Estimated by a model fitted to DFT

formula	theory	remark	work of separation [J/m²]
TaC(100) (Fm3̄m) on top of Ti₃B₄(001) (Immm)	estimated r²SCAN+rVV10	-	4.9
NbC(100) (Fm3̄m) on top of Nb₄O₅(100) (P4₂/nmc)	estimated r²SCAN+rVV10	-	3.6
SrHg(111) (Pm3̄m) on top of MnPt(101) (P4/mmm)	estimated r²SCAN+rVV10	-	2.1
TmIn₃(100) (Pm3̄m) on top of CuRhO₂(101̄4) (R3̄m)	estimated r²SCAN+rVV10	this method failed a lab check: work of separation	3.3
YH₂(110) (Fm3̄m) on top of TiIr₃(100) (Pm3̄m)	estimated r²SCAN+rVV10	-	2.9
Fd-3m Ti2C(111) on P6/mmm SrPd5(10-10)	estimated r²SCAN+rVV10	-	5.1
GeSb₂Te₄(0001) (R3̄m) on top of MgO(100) (Fm3̄m)	estimated r²SCAN+rVV10	-	0.3
As(0001) (R3̄m) on top of TaTe₂(201̄) (C2/m)	estimated r²SCAN+rVV10	-	0.4
Pnma Fe3C(110) on Fm-3m K2Se(111)	estimated r²SCAN+rVV10	this method failed a lab check: work of separation	0.8
ThOSe(001) (P4/nmm) on top of MoSe₂(0001) (P6₃/mmc)	estimated r²SCAN+rVV10	-	0.3
P42/n Nb3Si(100) on Pm-3m Cu3Au(100)	estimated r²SCAN+rVV10	-	3.7
Mo₃Si(111) (Pm3̄n) on top of HfC(100) (Fm3̄m)	estimated r²SCAN+rVV10	-	3
Re(101̄0) (P6₃/mmc) on top of Pt₂Ge₃(201) (Pnma)	estimated r²SCAN+rVV10	-	3.5
Dy(101̄1) (P6₃/mmc) on top of SrSn(010) (Cmcm)	estimated r²SCAN+rVV10	-	1.1
Pd₄S(100) (P4̄2₁c) on top of CaTiO₃(010) (Pnma)	estimated r²SCAN+rVV10	this method failed a lab check: work of separation	1.5
RuSb₂(110) (Pnnm) on top of PbTe(100) (Fm3̄m)	estimated r²SCAN+rVV10	-	0.5
CoSn₂(110) (I4/mcm) on top of V₅Si₃(101) (I4/mcm)	estimated r²SCAN+rVV10	-	3.1
NbN(100) (Fm3̄m) on top of BaZnF₄(010) (Cmc2₁)	estimated r²SCAN+rVV10	this method failed a lab check: work of separation	0.7
ZnPdF₆(011̄2) (R3̄) on top of BaSb₂O₆(101̄1) (P3̄1m)	estimated r²SCAN+rVV10	-	0.6
Nb₃B₂(111) (P4/mbm) on top of SrMg(110) (Pm3̄m)	estimated r²SCAN+rVV10	-	2.5
Nb(111) (Im3̄m) on top of PdTe₂(0001) (P3̄m1)	estimated r²SCAN+rVV10	-	2.9
ScPd₃(110) (Pm3̄m) on top of ScAl₃(100) (Pm3̄m)	estimated r²SCAN+rVV10	-	4.3
Ca₃WO₆(010) (P2₁/c) on top of CdTe(110) (F4̄3m)	estimated r²SCAN+rVV10	-	0.5
BeTe(111)B (F4̄3m) on top of ZrCl₂(0001) (R3m)	estimated r²SCAN+rVV10	-	0.2